Neural-network predictions for possibly hypothetical materials (not first-principles results)

We ran ML-r2SCAN with HSE06 band edges on an oxygen substitutional on nitrogen in Mg2NF (I41/amd) (remark: further charges may be stable) and found that its transition level above valence band (+1/0) is 3.59 eV. We ran ML-r2SCAN+rVV10 with HSE06 band edges on interstitial Cd in Ba2CdSe3 (Cc) (remark: further charges may be stable) and found that its transition level above valence band (+1/0) is 1.90 eV. We ran ML-DD-RSH-CAM on O on P's site in Ga8As7P (F-43m) (remark: further charges may be stable) and found that its transition level above valence band (+1/0) is 0.88 eV. We ran ML-HSE on Mn on Sc's site in Mn5Sc2S8 (I-4m2) (remark: further charges may be stable) and found that its transition level above valence band (+1/0) is 0.06 eV.